Output of a DFT surrogate for materials that may not exist (not simulated directly).

AuSn₂Bi (space group P3̄m1)
functional: ML-r2SCAN+rVV10
G: 18.5 GPa

Th₂Tl (space group I4/mcm)
functional: ML-DFT-r2SCAN
G: 28.6 GPa